Machine-learning estimates, not calculations

According to surrogate r2SCAN, Zn-site Fe with an adjacent Zn vacancy with charge 0 in ZnO (wurtzite) has a long-range migration barrier of 1.23 eV.
At the estimated HSE06 level, Ga substituting for W paired with the Mn-on-W substitution at nearest-neighbour distance in tungstenite (WS2) [P63/mmc] shows a binding energy (positive if they attract) (between neutral defects) of 0.82 eV.
At the surrogate r2SCAN level, C_Al + V_Al complex with charge -2 in Al2O3 [C2/m] (θ-phase) shows a long-range migration barrier of 2.97 eV.
According to estimated HSE06, a complex of aluminum in place of one hafnium atom and a vacant hafnium site in monoclinic HfO2 [P21/c] has a binding energy for Al_Hf(-1) + v_Hf(-4) → Al_Hf–v_Hf(-5) of -0.01 eV.
According to ML-estimated HSE06, one Cl atom in an interstitial position as a nearest neighbour of a single Si atom replacing C in 4H-SiC has an equilibrium binding energy at the conduction band's bottom of 0.22 eV.
According to ML-HSE06, the Mn_Si-O_i pair in β-Si3N4 (remark: shallow levels aren't counted) has a -1/-2 ionization level above the VBM of 3.03 eV.
According to estimated HSE06, interstitial Co next to interstitial O in crystalline InGaZnO4, with Ga and Zn ordered in rows has a pair binding energy at total charge +3 of -0.14 eV.
At the ML-HSE06 level, one Ag atom in place of a host B atom directly beside H at an interstitial site in cubic BN shows a neutral binding energy of 4.96 eV.
According to ML-HSE06, a single Cr interstitial directly beside an interstitial Na atom in α-quartz SiO2 (remark: shallow levels aren't counted) has a +1/0 level below the conduction band minimum of 1.96 eV.
According to ML-HSE06, Mg on Ga's site next to interstitial Co in wurtzite GaN (remark: shallow levels aren't counted) has a +2/+1 ionization level above the VBM of 0.43 eV.
At the ML-estimated HSE06 level, one W atom in place of a host Ga atom in the first coordination shell of Li occupying one Ga site in β-Ga2O3 [C2/m] (remark: shallow levels aren't counted) shows a ε(0/-1) referenced to the valence band edge of 3.25 eV.
At the ML-estimated HSE06 level, Zn on the Zr sublattice adjacent to the Mn_Zr substitutional defect in Hf0.5Zr0.5O2 in hafnia's polar orthorhombic form, with Hf and Zr in alternate (001) planes shows a binding energy, neutral complex from neutral partners of 0.72 eV.
At the estimated HSE06 level, O on Ge's site next to a vacancy of Ge in SiGe, ordered as zinc blende (the real alloy is random) shows a binding energy (positive if they attract) (between neutral defects) of 1.8 eV.
According to ML-predicted HSE06, a Sc_Si substitution next to a Co interstitial in silicon has a binding energy of the neutral pair of 1.66 eV.
At the ML-predicted HSE06 level, As on In's site next to a vacancy of P in zinc-blende InP shows a binding energy (positive if they attract) (As_In(0) + v_P(+1) → As_In–v_P(+1)) of 1.25 eV.
At the ML-estimated HSE06 level, the nearest-neighbour pair of one Mg atom in place of a host Si atom and a single O vacancy in orthorhombic Si2N2O shows a binding energy (positive if they attract) (Fermi level at mid-gap) of 1.03 eV.
According to ML-estimated HSE06, the 1NN complex of Ti at a site normally held by Y with In at a site normally held by Y in cubic Y2O3 [Ia-3] has an association energy for In_Y(0) + Ti_Y(0) → In_Y–Ti_Y(0) of 0.15 eV.
According to ML-estimated HSE06, a complex of the K interstitial and interstitial Ni at nearest-neighbour separation in zinc-blende AlAs [F-43m] (remark: shallow levels aren't counted) has a ε(+2/+1) measured down from the conduction band edge of 1.93 eV.
At the ML-HSE06 level, a complex of a N_C substitution and a copper atom at an interstitial site in diamond (remark: shallow levels aren't counted) shows a thermodynamic +2/+1 level above the valence band of 0.94 eV.
At the ML-predicted HSE06 level, a complex of a V_Ti vacancy and a potassium atom at an interstitial site in anatase TiO2 shows a binding energy when E_F lies at the host's own trapped hole's level of 0.78 eV.
At the ML-predicted r2SCAN level, Sr atom at an interstitial site [+2] in MoS2 (bulk 2H) shows an activation energy for migration of 1.48 eV.
At the ML-HSE06 level, interstitial Ti carrying total charge +2 in tetragonal ZrO2 shows a rate-limiting migration barrier of 2.29 eV.
At the ML-estimated HSE06 level, an interstitial Be atom immediately neighbouring C at a site normally held by As in zinc-blende GaAs [F-43m] shows a binding energy for C_As(-1) + Be_i(0) → C_As–Be_i(-1) of 0.55 eV.
At the ML-predicted HSE06 level, interstitial Ta atoms with charge +1 in Ge (diamond-cubic) shows an energy barrier for diffusion (excluding formation) of 1.57 eV.
According to estimated r2SCAN, P(O) diffusing via V(O) carrying total charge -1 in BeO (wurtzite) has a hopping barrier for long-range diffusion of 5.02 eV.
According to estimated HSE06, the I_As-Re_Ga complex in CuAu-I ordered InGaAs2 [P-4m2] (an ordered alloy) has a binding energy (positive if they attract) (between neutral defects) of 0.39 eV.
At the estimated HSE06 level, O on N's site next to interstitial O in wurtzite AlN shows a complex binding energy for total charge -1 of 2.62 eV.
At the surrogate HSE06 level, the N_i defect directly beside a single F atom replacing O in bixbyite In2O3 [Ia-3] shows a complex binding energy, F_O(+1) + N_i(+1) → F_O–N_i(+2) of -0.27 eV.
At the ML-predicted HSE06 level, Zr occupying one La site directly beside P substituting for La in hexagonal La2O3 shows a binding energy evaluated at the conduction band's bottom of 0.26 eV.
At the estimated HSE06 level, Sn_int in the +2 charge state in orthorhombic YF3 shows a diffusion barrier of 1.43 eV.